Note: every value here is a machine-learned estimate of the named method's result; none was calculated or measured. Some random noise has been added.

For the nearest-neighbour configuration of Bi on the O sublattice and H on the O sublattice in ZnO (P63mc), we find the ML-predicted HSE06 binding energy (energy released when two neutral defects form a neutral pair) to be 0.68 eV.
The ML-predicted HSE06 binding energy (neutral pair relative to its separate neutral parts, positive if bound) for the nearest-neighbour pair of interstitial Ru and an extra Ta atom between lattice sites in bulk 2H-WS2 is 1.41 eV.
Turning to one W atom in an interstitial position trapped at the V_O defect in Al2O3 (C2/m), the ML-predicted HSE06 pair binding energy (neutral charge states, negative if unbound) amounts to about 3.66 eV.
Entry for one Cu atom in an interstitial position and one Mn atom in place of a host Ge atom in adjacent positions in the quartz-type GeO2 lattice: ML-predicted HSE06 neutral-pair binding energy = about 3.84 eV.
Within ML-predicted HSE06, the pair dissociation energy (energy needed to split the neutral pair into isolated neutral defects) for the first-neighbour pair formed by interstitial Al and Co substituting for Sn in SnO comes to about 1.0 eV.
ML-predicted HSE06 puts the pair binding energy (neutral charge states, negative if unbound) for the Ge-on-In substitution and an empty As lattice site side by side in InGaAs2 at 0.6 eV.
We consider a pair of adjacent defects in BN (P63/mmc) comprising a vacant B site and interstitial Cu, for which the ML-predicted HSE06 defect binding energy (pair and separate parts all uncharged, positive means bound) is 7.5 eV.
Result for the Bi_P substitutional defect with the Ag_i defect as its nearest neighbour in zinc-blende GaP, ML-predicted HSE06 level, binding energy (separated minus paired, all defects neutral): about 0.3 eV.
The ML-predicted HSE06 prediction for the defect-pair binding energy (all species neutral, positive for attraction) of the Ru_Ti substitutional defect immediately neighbouring the Cl_i defect in TiO2 (I41/amd) is 1.48 eV.
ML-predicted HSE06 binding energy (separated minus paired, all defects neutral) for the nearest-neighbour pair of interstitial N and a single Bi atom replacing Te in zinc-blende ZnTe: 1.67 eV.
ML-predicted HSE06 predicts the binding energy (neutral pair relative to its separate neutral parts, positive if bound) for the 1NN complex of the Hf_i defect with a single S atom replacing O in SnO2 to be 0.0 eV.
